Surrogate-model predictions

Compound, Theory, Remark, Work of separation per unit area [J m-2]
C2/m Ni3Sn4(001) on I4/mmm Ca4As2O(001), ML-estimated r²SCAN+rVV10, this method failed a lab check: work of separation, 1